Surrogate-model predictions

We ran ML-estimated hybrid DFT (HSE06) on the La_Ce–V_Ce pair in ceria (CeO2) (Fm-3m) and found that its binding energy (positive if they attract) (between neutral defects) is 1.1 eV. We ran surrogate hybrid DFT (HSE06) on the La_Hf–Se_O pair in HfO2 (Pca21) (remark: shallow levels aren't counted) and found that its transition level above valence band (-1/-2) is 5.82 eV. When the Cd_Hf–Zr_O pair in HfZrO4 (Pc) (chemically ordered alloy) is calculated with ML-hybrid DFT (HSE06) (remark: shallow levels aren't counted), the transition level above valence band (+2/0) is 3.62 eV. When Sb on Si's site next to a vacancy of Si in 4H-SiC (P63mc) is calculated with estimated hybrid DFT (HSE06), the binding energy (positive if they attract) (Sb_Si(+1) + v_Si(-2) → Sb_Si–v_Si(-1)) is 1.29 eV. When the N_Ge–Pd_Ge pair in zinc-blende SiGe (F-43m) (chemically ordered alloy) is calculated with ML-predicted hybrid DFT (HSE06) (remark: shallow levels aren't counted), the transition level above valence band (-1/-2) is 1.04 eV. When the Ag_In–H_i pair in bixbyite In2O3 is calculated with ML-predicted hybrid DFT (HSE06), the binding energy (positive if they attract) (Ag_In(-1) + H_i(+1) → Ag_In–H_i(0)) is 0.99 eV. When the Sn_Si–Fe_i pair in Si is calculated with ML-hybrid DFT (HSE06) (remark: shallow levels aren't counted), the transition level above valence band (+1/0) is 0.79 eV. We ran surrogate hybrid DFT (HSE06) on the Ni_Sn–Si_O pair in rutile SnO2 (P42/mnm) and found that its binding energy (positive if they attract) (between neutral defects) is 4.8 eV. When the Cl_N–Re_Ga pair in GaN is calculated with ML-estimated hybrid DFT (HSE06) (remark: shallow levels aren't counted), the transition level above valence band (+2/+1) is 1.8 eV. We ran estimated DFT (r2SCAN) on interstitial cobalt (Co_i) diffusion in bixbyite Sc2O3 (Ia-3) (q = +1) and found that its migration barrier is 1.34 eV. We ran ML-estimated hybrid DFT (HSE06) on Ta on Cu's site next to a vacancy of Cu in Cu2O (Pn-3m) and found that its binding energy (positive if they attract) (Ta_Cu(+1) + v_Cu(-1) → Ta_Cu–v_Cu(0)) is 0.99 eV. We ran ML-predicted DFT (r2SCAN) on Ti migration by the vacancy mechanism in BeO (P63mc) (wurtzite, on Be's site, paired with a vacancy of Be, charge -2) and found that its migration barrier is 2.42 eV. When interstitial tungsten (W_i) diffusion in anatase TiO2 (I41/amd) (q = +2) is calculated with ML-DFT (r2SCAN), the migration barrier is 1.82 eV. When the Se_O–Ni_i pair in monoclinic ZrO2 is calculated with surrogate hybrid DFT (HSE06), the binding energy (positive if they attract) (Se_O(0) + Ni_i(0) → Se_O–Ni_i(0)) is 0.51 eV. When the Ag_Al–La_Al pair in alpha-Al2O3 is calculated with ML-estimated hybrid DFT (HSE06), the binding energy (positive if they attract) (Ag_Al(-2) + La_Al(0) → Ag_Al–La_Al(-2)) is 0.29 eV. We ran estimated hybrid DFT (HSE06) on the K_Ga–Sn_Ga pair in beta-Ga2O3 (remark: shallow levels aren't counted) and found that its transition level above valence band (0/-1) is 1.23 eV. When Ti on Si's site next to Y on Si's site in beta-Si3N4 (P63/m) is calculated with surrogate hybrid DFT (HSE06) (remark: shallow levels aren't counted), the transition level above valence band (-1/-2) is 4.27 eV. When the C_O–Be_i pair in cubic Y2O3 is calculated with ML-predicted hybrid DFT (HSE06) (remark: shallow levels aren't counted), the transition level above valence band (+6/+4) is 2.2 eV. When the Ta_Ga–Zn_Ga pair in GaAs is calculated with ML-estimated hybrid DFT (HSE06), the binding energy (positive if they attract) (Ta_Ga(0) + Zn_Ga(-1) → Ta_Ga–Zn_Ga(-1)) is 0.07 eV. We ran ML-DFT (r2SCAN) on Zr migration by the vacancy mechanism in CaF2 (Fm-3m) (fluorite-type, on Ca's site, paired with a vacancy of Ca, charge 0) and found that its migration barrier is 2.85 eV. We ran estimated hybrid DFT (HSE06) on the Ca_Si–Mg_Si pair in α-quartz SiO2 (P3221) and found that its binding energy (positive if they attract) (Ca_Si(-1) + Mg_Si(-1) → Ca_Si–Mg_Si(-2)) is 1.51 eV. When the Si_Ge–Ta_Ge pair in rutile GeO2 is calculated with ML-hybrid DFT (HSE06), the binding energy (positive if they attract) (Si_Ge(0) + Ta_Ge(+1) → Si_Ge–Ta_Ge(+1)) is 0.11 eV. We ran estimated hybrid DFT (HSE06) on the Mg_Zn–Co_i pair in ZnO and found that its binding energy (positive if they attract) (Fermi level at the valence band's top) is -0.06 eV. When Cd on Si's site next to Mo on Si's site in Si2N2O (Cmc21) is calculated with ML-predicted hybrid DFT (HSE06) (remark: shallow levels aren't counted), the transition level above valence band (+2/+1) is 0.1 eV.